Q: What does ML-DFT (r2SCAN) give for Ag2Mo3O10 (space group C2/m)?
A: The shear modulus is 16 GPa.

Task: estimate the ML-DFT (r2SCAN) result for Sc4RhS3 (space group I4/m).
Answer: estimated energy gap 0.0 eV

Q: What does ML-r2SCAN+rVV10 give for CuAu(101) on Li-ended LiAlO2(101) (γ-LiAlO2 structure) (remark: this method failed a lab check)?
A: The interfacial work of separation is 0.6 J/m2.

Task: estimate the ML-DFT (r2SCAN) result for NaFe2InH8 (space group P2_1/c).
Answer: electron effective mass 1.4 m0

Task: estimate the ML-r2SCAN+rVV10 result for the (0001) surface plane of InMo2S4 (space group R-3m).
Answer: work function φ 5.3 eV

Task: estimate the ML-r2SCAN+rVV10 result for ordered Cs0.5K0.5PtTe (space group P-3m1).
Answer: ΔEf -0.7 eV/atom

Task: estimate the ML-r2SCAN+rVV10 result for BiScO4 (space group Pmmn).
Answer: isotope-pure κph at room temperature, averaged over directions (BTE, r2SCAN) 14 W/m·K

Q: What does ML-hybrid DFT (HSE06) give for Zn4B6O12Se (space group I-43m)?
A: The estimated energy gap is 6.3 eV.

Task: estimate the ML-DFT-LDA result for MoSiSe4 (space group P-3m1).
Answer: bulk modulus B 49 GPa

Q: What does ML-r2SCAN and r2SCAN+rVV10 give for K4Ce3ScS8 (space group R-3m)?
A: The static relative permittivity is 12.

Q: What does ML-r2SCAN+rVV10 give for the Zn(0001)/Hf-terminated aluminium diboride-type HfB2(0001) interface (remark: this method failed a lab check)?
A: The interfacial work of separation is 3.4 J/m2.

Q: What does ML-r2SCAN+rVV10 with HSE06 band edges give for the InGaAs2(112) (P-4m2) [zincblende (110)]/TlBiS2(10-14) (R-3m) heterointerface?
A: The valence-band offset (film minus the substrate) is 0.3 eV.